# Machine-learning estimates for known or invented materials (not calculations)

Calculations on tetragonal Y₂Ti₂O₅Se₂ in I4/mmm with ML-r2SCAN shifted to the HSE06 gap yield a refractive index in the long-wavelength limit of 2.50.